{"formula": "Ca₂AgBiS₄", "sg": "Fmm2, orthorhombic", "xc": "ML-r2SCAN meta-GGA", "electron mass (along c) [m_e]": 0.3}
{"formula": "ScGeNbO6", "sg": "Ima2", "xc": "ML-r2SCAN meta-GGA", "electron mass (along c) [m_e]": 1.8}
{"formula": "SrCa₂Bi₂O₆", "sg": "I4/mmm, tetragonal", "xc": "ML-r2SCAN meta-GGA", "electron mass (along c) [m_e]": 4}
{"formula": "F₂YFeCr₂O₇", "sg": "P2₁/m, monoclinic", "xc": "ML-r²SCAN+U", "electron mass (along c) [m_e]": 3}
{"formula": "CaB₄O₇", "sg": "Pnma, orthorhombic", "xc": "ML-r2SCAN meta-GGA", "electron mass (along c) [m_e]": 2.1}
{"formula": "Li2CdHfF8", "sg": "I-4", "xc": "ML-r2SCAN meta-GGA", "electron mass (along c) [m_e]": 0.9}
{"formula": "Cs2Zr3RhF16", "sg": "P-1", "xc": "ML-r2SCAN meta-GGA", "electron mass (along c) [m_e]": 14}
{"formula": "AuBO3", "sg": "Cmmm", "xc": "ML-r2SCAN meta-GGA", "electron mass (along c) [m_e]": 0.9}
{"formula": "Cs₃LuP₂", "sg": "Ibam, orthorhombic", "xc": "ML-r²SCAN+rVV10", "electron mass (along c) [m_e]": 0.4}
{"formula": "FrDyS2", "sg": "R-3m", "xc": "ML-r²SCAN+rVV10", "electron mass (along c) [m_e]": 0.5}
{"formula": "NaZrIO₆", "sg": "P312, trigonal", "xc": "ML-r2SCAN meta-GGA", "electron mass (along c) [m_e]": 2.2}
{"formula": "Rb₂Na₄Ca₃F₂₄", "sg": "P1̄, triclinic", "xc": "ML-r2SCAN meta-GGA", "electron mass (along c) [m_e]": 13}
{"formula": "KCrO(PO₄)", "sg": "C2/c, monoclinic", "xc": "ML-r²SCAN+U", "electron mass (along c) [m_e]": 0.5}
{"formula": "C₁₅H₁₆O₃S", "sg": "Pc, monoclinic", "xc": "ML-r²SCAN+rVV10", "electron mass (along c) [m_e]": 5}
{"formula": "Sr₂NbN₃", "sg": "Cmcm, orthorhombic", "xc": "ML-r2SCAN meta-GGA", "electron mass (along c) [m_e]": 0.4}
{"formula": "Pr3(SO3)4F", "sg": "P63mc", "xc": "ML-r2SCAN meta-GGA", "electron mass (along c) [m_e]": 5}